Estimates, from a fitted model

Columns: ML-estimated enthalpy of formation ΔH_f [eV/atom]; ML-estimated highest phonon frequency [cm-1]
Gd2.96Pr0.04Fe5O12: -2.6, 730
H2Cd: 0.17, 1400
ReCs2Br6: -1.3, 230
AlSrSiO4F: -3.6, 1000
monoclinic SnAs2 [P21/c]: -0.09, 230
PH8S8: -0.23, 2300
MgCs4Br6 [R-3c]: -2.1, 200
K2NaMoCl7: -1.7, 350
V3Ga4 [Immm]: -0.25, 320
tetragonal NaTe2 [I-42d]: -0.50, 180
IrTiO4: -2.0, 790
Ga5AgTe8: -0.42, 230
CBr3: 0.00, 920
Co4Si3: -0.44, 450
InSeCl: -1.0, 270
Sc3S2O2: -3.0, 510
PtIn4: -0.34, 170
NaZnCl3: -1.7, 320
La2Te2O7: -2.5, 740
GaNiSi: -0.38, 320
Sr2Sm2Al4O11: -3.6, 790
tetragonal NiH2 [P42/mnm]: 0.00, 1300
Ga0.8Cu1.2S2.6: -0.56, 400
V3Ir0.3Co0.7: -0.27, 360